Machine-learning estimates, not calculations

crystal	functional	remark	work per unit area to separate the interface into two free surfaces [J/m²]
Pnma Pt2Ge3(100) on Pnma ZrGe(001)	estimated r²SCAN+rVV10	-	2.63
cubic ZrO2(111)/cubic CdTe(111)B	estimated r²SCAN+rVV10	-	0.32
orthorhombic Nb2B3(010)/hexagonal MoSe2(0001)	estimated r²SCAN+rVV10	this method failed a lab check: work of separation	1.44
orthorhombic CuTe(001)/tetragonal ZnGeP2(110)	estimated r²SCAN+rVV10	this method failed a lab check: work of separation	0.28
P63/mcm Hf5Si3(0001) on Fm-3m NiSi2(111)	estimated r²SCAN+rVV10	-	3.35
cubic NiSi2(110)/TiO2(101) (P4_2/mnm)	estimated r²SCAN+rVV10	this method failed a lab check: work of separation	0.96
orthorhombic SiSe2(110)/orthorhombic CaZrO3(010)	estimated r²SCAN+rVV10	-	0.42
F-43m InSb(110) on Pnma LaScO3(001)	estimated r²SCAN+rVV10	-	0.78
trigonal Hf2N2S(01-11)/rhombohedral KErTe2(10-11)	estimated r²SCAN+rVV10	-	0.39
cubic Mo3Ga(110)/trigonal La2O3(0001)	estimated r²SCAN+rVV10	this method failed a lab check: work of separation	1.95
cubic HoTl(100)/tetragonal Na4OI2(001)	estimated r²SCAN+rVV10	this method failed a lab check: work of separation	0.48
orthorhombic MgTe2O5(010)/InSe(0001) (P6_3/mmc)	estimated r²SCAN+rVV10	-	0.24
cubic Pd(100)/orthorhombic BiInO3(100)	estimated r²SCAN+rVV10	this method failed a lab check: work of separation	1.65
hexagonal Ru(0001)/orthorhombic SiS2(110)	estimated r²SCAN+rVV10	this method failed a lab check: work of separation	1.38
hexagonal YB2(10-10)/rhombohedral Y6WO12(11-20)	estimated r²SCAN+rVV10	this method failed a lab check: work of separation	2.02
cubic VFeSb(110)/monoclinic Ba2ZnO3(001)	estimated r²SCAN+rVV10	-	1.58